Machine-learning estimates, not calculations

| crystal | space group | system | theory | migration barrier [eV] |
|---|---|---|---|---|
| GaAs | F-43m | F migration by the vacancy mechanism, zinc-blende, on As's site, paired with a vacancy of As, charge +1 | ML-r2SCAN | 2.44 |
| 3C-silicon carbide | - | diffusion of the Li_Si-V_Si complex, q = -1 | ML-estimated r2SCAN | 3.85 |
| fluorite-type calcium fluoride | - | Br diffusing interstitially, q = -1 | ML-r2SCAN | 0.86 |
| bixbyite yttrium oxide | - | vanadium diffusing interstitially, q = +5 | ML-predicted r2SCAN | 1.9 |